# Machine-learning estimates for real and hypothetical materials (not first-principles results)

Crystal & Theory & Remark & Result \\
\hline
Al$_{0.3125}$In$_{0.6875}$P/GaSb$_{0.4375}$As$_{0.5625}$ on GaAs(110) & ML-HSE06 + spin-orbit coupling & this method failed a lab check & ΔE$_c$ (GaAs$_{0.5625}$Sb$_{0.4375}$ relative to In$_{0.6875}$Al$_{0.3125}$P) -0.09 eV \\
Ga$_{0.625}$In$_{0.375}$As/In$_{0.1875}$Al$_{0.8125}$As$_{0.625}$Sb$_{0.375}$ on Ge$_{0.90625}$Sn$_{0.09375}$(001) & ML-HSE06 + spin-orbit coupling & this method failed a lab check & ΔE$_c$ (In$_{0.1875}$Al$_{0.8125}$As$_{0.625}$Sb$_{0.375}$ relative to In$_{0.375}$Ga$_{0.625}$As) 0.72 eV \\
GaAs/Ga$_{0.4375}$Al$_{0.5625}$P on AlAs(001) & ML-HSE06 + spin-orbit coupling & this method failed a lab check & ΔE$_c$ (Al$_{0.5625}$Ga$_{0.4375}$P relative to GaAs) -0.11 eV \\
InP/Ga$_{0.25}$Al$_{0.75}$As on In$_{0.375}$Ga$_{0.625}$As(001) & ML-HSE06 + spin-orbit coupling & this method failed a lab check & ΔE$_c$ (Al$_{0.75}$Ga$_{0.25}$As relative to InP) 0.41 eV \\
GaAs/ZnS0.25Se0.5625Te0.1875 on AlP(001) & ML-HSE06 + spin-orbit coupling & this method failed a lab check & ΔE$_c$ (ZnS$_{0.25}$Se$_{0.5625}$Te$_{0.1875}$ relative to GaAs) -0.02 eV \\
GaP$_{0.25}$As$_{0.75}$/Hg$_{0.1875}$Zn$_{0.375}$Mg$_{0.4375}$S$_{0.4375}$Se$_{0.5625}$ on GaAs(110) & ML-HSE06 + spin-orbit coupling & this method failed a lab check & ΔE$_c$ (Hg$_{0.1875}$Zn$_{0.375}$Mg$_{0.4375}$S$_{0.4375}$Se$_{0.5625}$ relative to GaAs$_{0.75}$P$_{0.25}$) -0.26 eV \\
Ge/GaAs$_{0.0625}$P$_{0.75}$Sb$_{0.1875}$ on Si(001) & ML-HSE06 + spin-orbit coupling & this method failed a lab check & ΔE$_c$ (GaAs$_{0.0625}$P$_{0.75}$Sb$_{0.1875}$ relative to Ge) 0.07 eV \\
In$_{0.0625}$Al$_{0.9375}$As$_{0.375}$P$_{0.625}$/GaP on GaAs(001) & ML-HSE06 + spin-orbit coupling & this method failed a lab check & ΔE$_c$ (GaP relative to In$_{0.0625}$Al$_{0.9375}$As$_{0.375}$P$_{0.625}$) 0.13 eV \\
In$_{0.75}$Ga$_{0.25}$As$_{0.4375}$P$_{0.5625}$/InP$_{0.875}$As$_{0.125}$ on AlAs$_{0.375}$Sb$_{0.625}$(001) & ML-HSE06 + spin-orbit coupling & this method failed a lab check & ΔE$_c$ (InAs$_{0.125}$P$_{0.875}$ relative to In$_{0.75}$Ga$_{0.25}$As$_{0.4375}$P$_{0.5625}$) 0.12 eV \\
Ge$_{0.125}$Si$_{0.875}$/Sn$_{0.125}$Si$_{0.875}$ on Si$_{0.875}$Ge$_{0.125}$(001) & ML-HSE06 + spin-orbit coupling & this method failed a lab check & ΔE$_c$ (Si$_{0.875}$Sn$_{0.125}$ relative to Si$_{0.875}$Ge$_{0.125}$) -0.05 eV \\
Ga$_{0.8125}$Al$_{0.1875}$Sb/Ga$_{0.25}$In$_{0.75}$As on GaAs(110) & ML-HSE06 + spin-orbit coupling & this method failed a lab check & ΔE$_c$ (In$_{0.75}$Ga$_{0.25}$As relative to Al$_{0.1875}$Ga$_{0.8125}$Sb) -0.35 eV \\
Si$_{0.75}$Ge$_{0.125}$Sn$_{0.125}$/Ge$_{0.125}$Si$_{0.875}$ on Si$_{0.75}$Ge$_{0.25}$(001) & ML-HSE06 + spin-orbit coupling & this method failed a lab check & ΔE$_c$ (Si$_{0.875}$Ge$_{0.125}$ relative to Si$_{0.75}$Ge$_{0.125}$Sn$_{0.125}$) -0.06 eV \\
Cd$_{0.625}$Zn$_{0.375}$Se/GaSb on InP(110) & ML-HSE06 + spin-orbit coupling & this method failed a lab check & ΔE$_c$ (GaSb relative to Zn$_{0.375}$Cd$_{0.625}$Se) 0.59 eV \\
Ga$_{0.1875}$Al$_{0.8125}$As/CdSe$_{0.625}$S$_{0.375}$ on GaAs$_{0.375}$Sb$_{0.625}$(001) & ML-HSE06 + spin-orbit coupling & this method failed a lab check & ΔE$_c$ (CdS$_{0.375}$Se$_{0.625}$ relative to Al$_{0.8125}$Ga$_{0.1875}$As) -0.81 eV \\
GaSb$_{0.5}$As$_{0.5}$/CdTe$_{0.25}$S$_{0.75}$ on GaAs(001) & ML-HSE06 + spin-orbit coupling & this method failed a lab check & ΔE$_c$ (CdS$_{0.75}$Te$_{0.25}$ relative to GaAs$_{0.5}$Sb$_{0.5}$) -0.64 eV \\
In0.75Al0.25As0.75Sb0.25/In0.5625Ga0.4375As0.75Sb0.25 on InAs(001) & ML-HSE06 + spin-orbit coupling & this method failed a lab check & ΔE$_c$ (In$_{0.5625}$Ga$_{0.4375}$As$_{0.75}$Sb$_{0.25}$ relative to In$_{0.75}$Al$_{0.25}$As$_{0.75}$Sb$_{0.25}$) -0.22 eV \\